A machine-learned model estimated all of the following values to approximate the stated functional; they are not calculations or measurements. Some random noise has been added.

With ML-estimated HSE06, the pairing energy for neutral defects (energy released on pairing) for the Fe–N complex (Fe_Ge–N_O) in α-quartz GeO2 (P3121) is 2.2 eV.
We consider C_O–Sn_Ti in tetragonal strontium titanium oxide (I4/mcm, No. 140), for which the ML-estimated HSE06 binding energy (positive if they attract) (between neutral defects) is 0.2 eV.
Within the ML-estimated HSE06 approximation, the pairing energy (energy cost of separating the pair) for neutral defects for the Zr_Be–Li_i pair in wurtzite beryllium monoxide takes the value -0.04 eV.
Turning to Sb on O's site next to Sb on O's site in rhombohedral LaAlO3 (R-3c), the ML-estimated HSE06 binding energy (positive if they attract) (between neutral defects) amounts to about 2.15 eV.
Q: What is the ML-estimated HSE06 complex binding energy (neutral pair from neutral constituents, energy released on pairing) for interstitial Mo next to interstitial vanadium in zinc-blende GaAs (F-43m)? A: 1.4 eV.
Applied to the Mn–Ti complex (Mn(N)–Ti(N)) in Si₂N₂O (Cmc2₁), ML-estimated HSE06 gives the binding energy (positive if they attract) (between neutral defects) as 0.88 eV.
The short answer is that the ML-estimated HSE06 binding energy (positive if they attract) (between neutral defects) for interstitial Cl next to interstitial Sc in cubic Y2O3 (Ia-3) is 5.30 eV.
For reference, the ML-estimated HSE06 association energy (energy released on pairing) for neutral pair from neutral constituents for the V_Hf–Al_i complex in ordered Hf0.5Zr0.5O2 (#7, ordered alloy structure) is about 10.3 eV.
In ML-estimated HSE06, the E_b for neutral pair from neutral constituents (positive if bound) associated with a vacancy of Zn next to interstitial Au in ZnTe (F-43m) is about 2.7 eV.
For the Br–C complex (Br(O)–C(Mg)) in MgO (No. 225), the ML-estimated HSE06 binding energy Eb for neutral defects (positive = bound) is 2.07 eV.
The ML-estimated HSE06 functional places the binding energy (positive if they attract) (between neutral defects) for Cr on Sn's site next to interstitial Sc in rutile SnO2 (P42/mnm) at about 2.8 eV.
For the association energy (positive = bound) for neutral defects of a Ru interstitial defect complexed with W substituting for In in cubic indium(III) oxide, ML-estimated HSE06 yields about -0.2 eV.
Within the ML-estimated HSE06 approximation, the binding energy (positive if they attract) (between neutral defects) for a Se–Ag defect pair (Se_N–Agᵢ) in wurtzite aluminum nitride (#186) takes the value about -0.13 eV.
Density functional theory with ML-estimated HSE06 puts the binding energy of the complex (positive means attraction) for neutral defects for F on O's site next to interstitial Nb in HfO2 (Pca21) at -0.1 eV.
The ML-estimated HSE06 pair binding energy (neutral defects, > 0 is attractive) for interstitial Mn next to interstitial Ta in HfSiO4 (I41/amd) is 0.5 eV.
The Eb for neutral pair from neutral constituents (positive = bound) for H on O's site next to interstitial Mo in hexagonal La2O3 (P-3m1), according to ML-estimated HSE06, is 2.9 eV.
Note that the ML-estimated HSE06 complex binding energy (neutral defects, isolated defects minus complex) for a Sb–Sb defect pair (Sb_O–Sb_O) in α-tin(II) oxide (P4/nmm) is about 0.6 eV.
The association energy for neutral pair from neutral constituents (isolated defects minus complex) for the $\mathrm{Te_{As}}$–$\mathrm{Te_{As}}$ center in cubic AsB, according to ML-estimated HSE06, is 1.0 eV.
